A fitted model's guesses for real and hypothetical materials (not simulated directly):

1. 4H-SiC/Si0.7Be0.3O1.7 interface: ML-r2SCAN with hybrid band edges (remark: a learned potential made the glass; this method failed a lab check) conduction band offset (CBO, Si0.7Be0.3O1.7 relative to 4H-SiC) 2.80 eV
2. SrAg5(10-10) [P6/mmm] on ZnCr2O4(111) [Fd-3m]: ML-r2SCAN+rVV10 with HSE06 band edges (remark: this method failed a lab check) Ec − EF at the interface 1.94 eV
3. YSi contact to F-terminated diamond(001): ML-r2SCAN with HSE06 band edges (remark: this method failed a lab check) Ec − EF at the interface 0.40 eV
4. triclinic MgInO(PO4) (P-1): ML-r2SCAN+rVV10 effective hole mass 4.0 m0
5. CaSrGa4O8 (Imm2): ML-hybrid DFT (HSE06) predicted energy band gap 4.77 eV
6. SbBa deposited on ZrO2, with 2 O/nm² at the interface: ML-DFT (r2SCAN) (remark: a learned potential made the glass) unrelaxed W_sep 2.43 J m⁻²
7. tetragonal AgMg2AlSe4 (I-42m): ML-r2SCAN and r2SCAN+rVV10 low-frequency dielectric constant 7.3
8. monoclinic Ca2ZnAl2 (C2/m), (20-1) surface plane: ML-DFT (r2SCAN) E_surf 0.64 J m⁻²
9. non-crystalline Zr–Ti–Pb–O (14.4 at.% Zr, 11.8 at.% Ti, 10.7 at.% Pb and 63.1 at.% O): ML-r2SCAN+rVV10 (remark: a learned potential made the glass) Young's modulus 79 GPa
10. BL AlSe: ML-r2SCAN+rVV10 (remark: this method failed a lab check) work of separation 0.224 J m⁻²
11. monoclinic Hf2Ti2N3 (C2/m), (11-2) surface plane: ML-DFT (r2SCAN) E_surf 1.72 J m⁻²
12. monolayer ZrNCl on W(111): ML-r2SCAN+rVV10 unrelaxed work of adhesion 0.79 J m⁻²
13. Nb(110) [Im-3m] on B6P(10-11) [R-3m]: ML-r2SCAN+rVV10 with HSE06 band edges (remark: this method failed a lab check) Ec − EF at the interface 1.15 eV
14. Ge0.96875Si0.03125/In0.6875Al0.3125As0.4375P0.5625 heterostructure, coherently strained to (110)-oriented AlAs0.875Sb0.125: ML-HSE06 + spin-orbit coupling (remark: this method failed a lab check) valence band offset ΔEv (positive if lower in In0.6875Al0.3125As0.4375P0.5625) 0.88 eV
15. Cs2HgO2(001) [I4/mmm]/ZnO(10-10) [P63mc]: ML-r2SCAN+rVV10 with HSE06 band edges valence band offset ΔEv (positive if lower in ZnO) 0.62 eV
16. monoclinic AgGa6Al5 (C2/m): ML-DFT (r2SCAN) ΔHf 0.10 eV/atom
17. TaB2(0001) [P6/mmm] on In6WO12(0001) [R-3]: ML-r2SCAN+rVV10 with HSE06 band edges (remark: this method failed a lab check) Ec − EF at the interface -0.01 eV
18. triclinic Be2(BO3)(NO3) (P1): ML-hybrid DFT (HSE06) electronic dielectric constant 2.41
19. trigonal MgCo2Be8O (P3m1): ML-DFT (r2SCAN) predicted energy band gap 0.00 eV
20. SrYAuTe2Se (Cmcm): ML-hybrid DFT (HSE06) predicted energy band gap 1.36 eV
21. orthorhombic La3AcO6 (Cmc21): ML-DFT (r2SCAN) average linear thermal expansion coefficient at 300 K 9.3 ×10⁻⁶ K⁻¹
22. tetragonal Hf9Ti6RuN7 (P-42m), diffusion of interstitial nitrogen, path: the easiest: ML-r2SCAN on a learned potential's paths Em 1.92 eV
23. orthorhombic CaAgAl (Imma): ML-DFT (r2SCAN) predicted energy band gap 0.00 eV
24. non-crystalline Ge–Y–O–N (28.6 at.% Ge, 10.6 at.% Y, 36.5 at.% O and 24.3 at.% N): an ML model of a learned potential mass per unit volume 4.46 g/cm^3
25. hexagonal ZrIr2 (P63/mmc), (10-10) surface plane: ML-DFT (PBEsol) WF 4.17 eV
26. cubic CuTe (F-43m), neutral copper vacancy (V_Cu), copper-rich environment: ML-DFT (r2SCAN) energy of formation 0.77 eV
27. non-crystalline Mg–Sc–Si–O (19.9 at.% Mg, 19.4 at.% Sc, 3.9 at.% Si and 56.8 at.% O): ML-DFT (r2SCAN) (remark: a learned potential made the glass) predicted electronic gap counting tail states 3.95 eV
28. tetragonal ZnAs2 (P43212), zinc vacancy (V_Zn), Δμ at the growth limit of lowest defect ΔHf: ML-r2SCAN with HSE06 band edges (remark: further charges may be stable) formation energy ΔEf with the Fermi level at the center of the bandgap 1.37 eV
29. non-crystalline Si–Ta–La–Sc–O (21.12 at.% Si, 6.93 at.% Ta, 3.96 at.% La, 0.99 at.% Sc and 67 at.% O): ML-DFT (r2SCAN) (remark: a learned potential made the glass) ΔE_form -3.04 eV/atom
30. Zr4AlN (P-4m2): ML-DFT (r2SCAN) shear elastic modulus 53 GPa
31. B8H5CuN2O2 (P21/c): ML-r2SCAN+rVV10 me* 2.54 m0
32. Ag3VS2Se2 (Cmm2), (011) surface, from the bulk band edges: ML-r2SCAN+rVV10 E_vac − E_VBM 5.20 eV